Machine-learning estimates, not calculations

When O on Al's site next to Se on O's site in rhombohedral LaAlO3 in R-3c is calculated with ML-HSE06 hybrid DFT, the binding energy of the complex (positive if bound) for neutral defects is 1.53 eV.
When the Se-Mn pair (Se(O)–Mn(i)) in m-ZrO2 is calculated with surrogate HSE06 hybrid DFT, the binding energy of the complex (positive if bound) for Se(O)²⁺ + Mn(i)³⁺ → (Se(O)-Mn(i))⁵⁺ is -0.55 eV.
We ran ML-estimated HSE06 hybrid DFT on the Ru-Si pair (Ru(C)–Si(i)) in 4H-SiC and found that its binding energy of the complex (positive if bound) for Ru(C)⁺ + Si(i)⁺ → (Ru(C)-Si(i))²⁺ is 1.88 eV.
When Si on O's site next to interstitial K in HfO2 in Pca21 is calculated with estimated HSE06 hybrid DFT, the binding energy of the complex (positive if bound) for Si(O)⁰ + K(i)⁺ → (Si(O)-K(i))⁺ is 0.53 eV.
We ran ML-predicted HSE06 hybrid DFT on the Mo-Mo pair (Mo(Zn)–Mo(Zn)) in wurtzite ZnO in P63mc, hexagonal and found that its binding energy of the complex (positive if bound) for E_F = E_v + E_g/2 is -1.28 eV.
We ran ML-HSE06 hybrid DFT on the F-Sn pair (F(N)–Sn(B)) in BN in F-43m, cubic and found that its binding energy of the complex (positive if bound) for E_F = E_v + E_g/2 is 1.06 eV.
When Fe on In's site next to interstitial O in bixbyite In2O3 in Ia-3 is calculated with ML-predicted HSE06 hybrid DFT, the binding energy of the complex (positive if bound) for Fe(In)⁰ + O(i)⁰ → (Fe(In)-O(i))⁰ is 0.39 eV.
When Mg on Zr's site next to O on Zr's site in HfZrO4 in Pc (an ordered alloy) is calculated with ML-estimated HSE06 hybrid DFT, the binding energy of the complex (positive if bound) for Mg(Zr)⁻ + O(Zr)²⁺ → (Mg(Zr)-O(Zr))⁺ is 1.22 eV.
When Mg on B's site next to Si on B's site in cubic BAs in F-43m is calculated with ML-predicted HSE06 hybrid DFT, the binding energy of the complex (positive if bound) for Mg(B)⁻ + Si(B)⁺ → (Mg(B)-Si(B))⁰ is 0.39 eV.
When the Fe-In pair (Fe(Si)–In(Si)) in zircon-type HfSiO4 is calculated with surrogate HSE06 hybrid DFT, the binding energy of the complex (positive if bound) for E_F = E_v + E_g/2 is -0.31 eV.
When the Cr-Mn pair (Cr(i)–Mn(i)) in θ-Al2O3 is calculated with ML-estimated HSE06 hybrid DFT, the binding energy of the complex (positive if bound) for Cr(i)⁺ + Mn(i)²⁺ → (Cr(i)-Mn(i))³⁺ is -0.55 eV.
We ran estimated HSE06 hybrid DFT on the B-Sr pair (B(Si)–Sr(Si)) in β-Si3N4 in P63/m, hexagonal and found that its binding energy of the complex (positive if bound) for B(Si)⁻ + Sr(Si)²⁻ → (B(Si)-Sr(Si))³⁻ is -0.58 eV.
We ran ML-estimated HSE06 hybrid DFT on As on Si's site next to interstitial Cu in α-quartz SiO2 in P3221 and found that its binding energy of the complex (positive if bound) for neutral defects is 4.34 eV.
We ran surrogate HSE06 hybrid DFT on the Ge-Na pair (Ge(Mg)–Na(Mg)) in MgO in Fm-3m, cubic and found that its binding energy of the complex (positive if bound) for neutral defects is 4.26 eV.
We ran estimated HSE06 hybrid DFT on the Be-N pair (Be(Zn)–N(Te)) in ZnTe in F-43m, cubic and found that its binding energy of the complex (positive if bound) for neutral defects is -0.06 eV.
We ran surrogate HSE06 hybrid DFT on Bi on Si's site next to O on Si's site in diamond cubic Si in Fd-3m and found that its binding energy of the complex (positive if bound) for Bi(Si)⁺ + O(Si)⁰ → (Bi(Si)-O(Si))⁺ is 1.49 eV.